# Output of a DFT surrogate for real and hypothetical materials (not calculations)

We ran ML-HSE06 hybrid DFT on sulfur incorporated on the phosphorus sublattice (SP) in triclinic P4Ru [P-1] (remark: further charges may be stable) and found that its transition level above valence band (+1/0) is 1.77 eV.
When GeBiAs2Pd4 [P63mc] is calculated with ML-r2SCAN meta-GGA, the energy of formation is -0.27 eV/atom.
When monoclinic AlBa2MoO6 [C2/m] is calculated with ML-r2SCAN+U, the predicted band gap is 1.12 eV.
We ran ML-r2SCAN with HSE06 band edges on a sulfur-on-strontium antisite defect (SSr) in monoclinic P2S6Sr [C2/c] (at the allowed chemical potentials that minimize its formation energy) (remark: further charges may be stable) and found that its formation energy with Fermi level in mid gap is 0.89 eV.
When rubidium diffusion via vacancies in tetragonal O6RbU2 [P4mm] (ion charge: 2, path: the easiest) is calculated with ML-HSE06 on a learned potential's paths, the migration barrier is 1.69 eV.
We ran an ML model of a dielectric-dependent hybrid + SOC on the β-(In0.25Ga0.75)2O3–β-(Al0.75In0.25)2O3 heterointerface, coherently strained to (010)-oriented β-Al0.75Ga1.25O3 (remark: this method failed a lab check) and found that its hole barrier from the first layer into the second is 0.30 eV.
When amorphous Ge33As15Se52 is calculated with ML-r2SCAN+D3 (remark: a learned potential made the glass), the predicted gap without tail states is 1.51 eV.
When triclinic Ag24PrSmSn3Te21 [P1] is calculated with ML-r2SCAN meta-GGA, the mean electron mass is 0.170 m_e.
We ran ML-HSE06 + SOC on Si0.75Ge0.25/Si0.4375Ge0.5625 on Si0.6875Ge0.3125(001) (remark: this method failed a lab check) and found that its hole barrier from the first layer into the second is -0.30 eV.
When a (001) slab of monoclinic Ag2Cl2Se3Te [C2] is calculated with ML-r2SCAN+rVV10, the surface energy is 0.25 J/m2.
When tetragonal Li4O6PbPt [I4/m] is calculated with ML-r2SCAN+U, the shear modulus is 48.8 GPa.
We ran ML-r2SCAN meta-GGA on a single manganese impurity atom in Al and found that its heat of solution from its element is -0.61 eV.
When Co4Au3 [I-43m] is calculated with ML-r2SCAN+rVV10, the bulk modulus is 178 GPa.
When a-SiO2/(Al,Sm)O_x/a-HfO2 (Al:Sm = 75:25 in the interlayer) is calculated with ML-r2SCAN meta-GGA (remark: a learned potential made the glass; this method failed a lab check; the HfO2 is largely crystalline), the threshold shift is -0.081 V.
We ran ML-r2SCAN meta-GGA on tetragonal Ba2RhSe4 [I4/mmm] and found that its shear modulus is 22.1 GPa.
When a (100) slab of triclinic Ca4Ge2Se3Te5 [P1] is calculated with ML-r2SCAN+rVV10, the surface energy is 0.41 J/m2.